Estimated by a model fitted to DFT

## TiO2 (I41/amd), +3 state of W_int, anatase
ML-estimated HSE06 results
migration barrier: 1.85 eV

## zinc-blende ZnSe, complex of Al on the Zn site and Te substituting for Se
ML-HSE06 results
binding energy (positive if they attract) (Al_Zn(+1) + Te_Se(0) → Al_Zn–Te_Se(+1)): 0.1 eV

## α-quartz SiO2, Br_O-Zn_Si pair
estimated HSE06 results
binding energy (attraction positive) for Br_O(+1) + Zn_Si(-1) → Br_O–Zn_Si(0): 2.75 eV

## zinc-blende ZnTe, Zn-site W with an adjacent Zn vacancy carrying total charge -2
ML-predicted r2SCAN results
rate-limiting migration barrier: 1.58 eV

## 2H-MoS2, Sn-on-Mo substitution and W substituting for Mo on neighbouring sites
ML-estimated HSE06 results
fixed-charge binding energy (q = -1): -0.1 eV

## HfSiO4 (I41/amd), interstitial Mo diffusion, zircon-type, charge +1
ML-predicted HSE06 results
migration energy: 0.81 eV

## 4H-SiC (P63mc), B_Si-Co_i pair
ML-predicted HSE06 results
binding energy (positive if they attract) (Fermi level at mid-gap): 1.43 eV

## θ-Al2O3, interstitial Cr atoms with charge +1
ML-predicted r2SCAN results
diffusion barrier: 0.43 eV